# Approximate values from a learned model (not simulated directly)

| crystal | space group | theory | remark | result |
|---|---|---|---|---|
| amorphous Ti78Nb20Si2 oxide | - | ML-r2SCAN+rVV10 | a learned potential made the glass | Young's modulus 110 GPa |
| Ge/SiGe (Ge content 87.5%) heterojunction (substrate: In0.25Al0.75P(110)) | - | ML-HSE06 + SOC | this method failed a lab check | hole barrier from the first layer into the second 0.1 eV |
| K4ZnTe3 | C2/m | ML-r²SCAN | - | estimated band gap 2.3 eV |
| YInO3 (10-10)/Pd4Se (110) interface | - | ML-r2SCAN+rVV10 | this method failed a lab check | work of separation 1.8 J/m² |
| a-Al0.73Y0.19Si0.08O1.178N0.241 | - | ML-r2SCAN+rVV10 | a learned potential made the glass | Young's modulus 144 GPa |
| LaAu5Al2 | Immm | ML-r²SCAN | - | plasma frequency 5.1 eV |
| Rb6La2Ge3As8P2 | P4/mmm | ML-r2SCAN and r2SCAN+rVV10 | - | electronic permittivity 6.7 |
| IrO2/AlSb (110) Schottky contact | - | ML-r²SCAN | - | interface energy -5.2 J/m² |